CsRbIn6Cl16 [P-3m1, #164] by ML-r2SCAN+rVV10 → estimated band gap 2.52 eV